The numbers that follow are not calculations or measurements: all are machine-learned estimates of what the specified method would give. Some random noise has been added.

Here the relaxed adhesion energy (work per area to split the interface, minimized over which surface keeps the impurity) for the In (101)/MgB2 (10-11) stack with S at a dose of 1.2e15 cm^-2 between the layers (remark: this method has passed no lab check, and failed one on pairs that react) is given by ML-predicted r²SCAN+rVV10 as about 1.5 J m-2.
At the ML-predicted r²SCAN level, the relaxed interfacial work of separation for the Ir (111)-on-O-terminated PtCoO2 (0001) interface carrying C at a dose of 1.0e15 cm^-2 (remark: not checked against measurements) is 0.61 J m-2.
The value we adopt for the ML-predicted r²SCAN+rVV10 separation energy per unit area (after relaxation, impurity kept on the side that minimizes the energy) of an interface holding 9.0 atoms of O per square nanometre between Pd (001) and polar orthorhombic hafnia-type ZrO2 (110) (remark: this method failed a lab check: a work of adhesion's change between two substrates) is 1.6 J m-2.
The short answer is that the ML-predicted r²SCAN+rVV10 relaxed interfacial work of separation for the Ru (0001)/LaAlO3 (10-10) boundary decorated with 2.1e14 atoms/cm² of O (remark: this method failed a lab check: a work of adhesion's change between two substrates) is 1.4 J m-2.
In the ML-predicted r²SCAN description of the Na (110)/OsB2 (110) junction incorporating H at an areal density of 3.6 nm^-2 (remark: not checked against measurements), the separation energy per unit area (after relaxation, impurity kept on the side that minimizes the energy) is 1.2 J m-2.
If ML-predicted r²SCAN is used for the In (101)/TiSi-terminated Ti5Si3 (10-11) junction incorporating B at a coverage of 1/3 ML (remark: not checked against measurements), the resulting relaxed adhesion energy (work per area to split the interface, minimized over which surface keeps the impurity) is about 1.52 J m-2.
The ML-predicted r²SCAN data give the interfacial work of separation for the NiAl (110)/Li2O (110) interface after the addition of 2.3 Mg atoms per square nanometre (remark: not checked against measurements) as 0.8 J m-2.
With the ML-predicted r²SCAN+rVV10 functional, the relaxed work of adhesion for an overlayer of Cu (001) on N-terminated tungsten carbide-type TaN (0001) with Cl at a dose of 6.7e14 cm^-2 at the buried interface (remark: this method has passed no lab check, and failed one on pairs that react) works out to 0.57 J m-2.
At the ML-predicted r²SCAN level, the relaxed separation work for a layer of Ag (111) on a substrate of Si-terminated V3Si (111) with Cl at a dose of 3.5e14 cm^-2 sandwiched between them (remark: not checked against measurements) is 0.30 J m-2.
If ML-predicted r²SCAN is used for Pd (001) bonded to MgO (110) with 5.4 atoms/nm² of H in between (remark: not checked against measurements), the resulting interfacial work of separation (both surfaces relaxed, impurity retained by the one that binds it more strongly) is 1.6 J m-2.
Property: work of separation (relaxed, with the impurity staying on whichever surface gives the lower energy); system: the interface between Ni (001) and rutile-type TiO2 (110) containing C at a dose of 3.9e14 cm^-2 (remark: not checked against measurements); ML-predicted r²SCAN value: 0.7 J m-2.
If ML-predicted r²SCAN+rVV10 is used for Ir (001)/Ta3N5 (011) with S at 1.08 monolayer coverage between film and substrate (remark: this method failed its lab check), the resulting work of separation after relaxation is 0.69 J m-2.
Turning to the interface between In (101) and ZnO (11-20) containing F impurities at 8.6e14 cm⁻² (remark: this method failed a lab check: a work of adhesion's change between two substrates), the ML-predicted r²SCAN+rVV10 work of separation after relaxation amounts to about 1.3 J m-2.
ML-predicted r²SCAN+rVV10 | La (111) bonded to B-terminated ZrB2 (0001) with Zr at an areal density of 10.3 nm^-2 in between (remark: this method has passed no lab check, and failed one on pairs that react) | relaxed film-substrate work of separation | 3.5 J m-2
